{"formula": "fluorite CaF₂(110)/4H SiC(0001)B, fit 2", "xc": "ML-r2SCAN+rVV10", "remark": "this method failed a lab check", "work of separation (WoS) [J m⁻²]": 1.34}
{"formula": "amorphous 81.1ZrO₂·11.1Al₂O₃·7.8SiO₂", "xc": "ML-r2SCAN+rVV10", "remark": "a learned potential made the glass", "formation energy [eV/atom]": -3.53}